Calculated results with some random noise added

approximate HSE06 gives the Mg–N complex (Mg_Hf–N_O) in monoclinic HfO2 a (0/3−) thermodynamic transition level above the valence band edge of 2.19 eV. approximate HSE06 gives the B–N complex (B_Ga–N_i) in GaN a complex binding energy (positive means attraction) for EF at the VBM of 1.68 eV.